Surrogate-model predictions

Task: estimate the surrogate r2SCAN+rVV10 result for a Pd(001)/Sc₂Si₂O₇(110) stack (remark: this method failed a lab check: a work of adhesion's change between two substrates).
Answer: reversible work per unit area to separate the interface into two free surfaces 1 J/m^2

Task: estimate the surrogate r2SCAN+rVV10 result for the tetragonal Co₂B(101)/trigonal BaMg₂Bi₂(10-11) interface (remark: this method failed a lab check: work of separation).
Answer: work per unit area to separate the interface into two free surfaces 1.5 J/m^2

Q: What does surrogate r2SCAN+rVV10 give for the hexagonal PtSb(10-11)/hexagonal C(0001) interface?
A: The work per unit area to separate the interface into two free surfaces is 0.4 J/m^2.

Task: estimate the surrogate r2SCAN+rVV10 result for P212121 BeO2H2(011) on Fm-3m SnF3(100).
Answer: work per unit area to separate the interface into two free surfaces 0.6 J/m^2

Q: What does surrogate r2SCAN+rVV10 give for a Rh(111)/CaSnO₃(001) stack (remark: this method failed a lab check: a work of adhesion's change between two substrates)?
A: The reversible work per unit area to separate the interface into two free surfaces is 2 J/m^2.

Q: What does surrogate r2SCAN+rVV10 give for Fm-3m YSe(100) on P-62m TaN(11-20)?
A: The work per unit area to separate the interface into two free surfaces is 2.4 J/m^2.

Task: estimate the surrogate r2SCAN+rVV10 result for the cubic ZrMo₂(100)/cubic KF(100) interface (remark: this method failed a lab check: work of separation).
Answer: work per unit area to separate the interface into two free surfaces 0.9 J/m^2

Task: estimate the surrogate r2SCAN+rVV10 result for P63/mmc NbSe2(0001) on Fm-3m LaP(100) (remark: this method failed a lab check: work of separation).
Answer: work per unit area to separate the interface into two free surfaces 0.9 J/m^2

Task: estimate the surrogate r2SCAN+rVV10 result for P6/mmm NdGa2(10-11) on P21/c Pt5Se4(001).
Answer: work per unit area to separate the interface into two free surfaces 2.1 J/m^2

Q: What does surrogate r2SCAN+rVV10 give for I-42d CuAlS2(101) on R-3m B6P(01-12)?
A: The work per unit area to separate the interface into two free surfaces is 1.9 J/m^2.

Task: estimate the surrogate r2SCAN+rVV10 result for the hexagonal Os(10-11)/SiO₂(001) (P4₁2₁2) interface (remark: this method failed a lab check: work of separation).
Answer: work per unit area to separate the interface into two free surfaces 2.1 J/m^2

Q: What does surrogate r2SCAN+rVV10 give for the hexagonal Hf₂S(0001)/orthorhombic BaZnF₄(010) interface (remark: this method failed a lab check: work of separation)?
A: The work per unit area to separate the interface into two free surfaces is 1 J/m^2.

Q: What does surrogate r2SCAN+rVV10 give for the tetragonal TaBO₄(110)/tetragonal SrO₂(001) interface?
A: The work per unit area to separate the interface into two free surfaces is 0.4 J/m^2.

Task: estimate the surrogate r2SCAN+rVV10 result for P21/c Co2Al9(001) on I4/mmm Sr2ZnN2(001) (remark: this method failed a lab check: work of separation).
Answer: work per unit area to separate the interface into two free surfaces 1.9 J/m^2

Q: What does surrogate r2SCAN+rVV10 give for the cubic C(111)/tetragonal Sr₄P₂O(101) interface?
A: The work per unit area to separate the interface into two free surfaces is 0.6 J/m^2.

Q: What does surrogate r2SCAN+rVV10 give for the cubic NbIr₃(100)/cubic TiW(100) [bcc (100)] interface?
A: The work per unit area to separate the interface into two free surfaces is 5.4 J/m^2.